Estimates, from a fitted model

For each compound: ML-estimated Debye θ [K]; ML-estimated enthalpy of formation from the elements [eV/atom]; ML-estimated temperature of fusion [kelvin]; ML-estimated highest Γ-point phonon frequency [cm⁻¹]
ErAuCu4: 269 -0.33 1428 283
Eu0.6Ba0.4Ag2SnSe4 (I222): 162 -0.80 1124 231
MgGa2Nb2: 384 -0.31 1606 342
Zn13Cr: 310 -0.05 846 239
Rh2As: 334 -0.47 1699 276
Al7Tl3C2Se6S2: 217 -0.74 1252 719
Lu2CuGa8: 294 -0.42 1074 249
Sc0.74F0.26: 400 -1.52 1696 331
YSnPb2: 143 -0.47 1048 127
Y0.01Mg2.99Bi1.4Sb0.6: 184 -0.38 1113 244
Ba3Cr2(SiO4)3: 456 -3.11 1988 972
CaP2S6: 258 -0.80 920 607
Zn2AuNi: 255 -0.27 1201 203
LiMgCdCr: 288 -0.03 902 351
Fe2Cu3Si: 373 -0.07 1186 353
SrCo2: 237 0.11 1192 235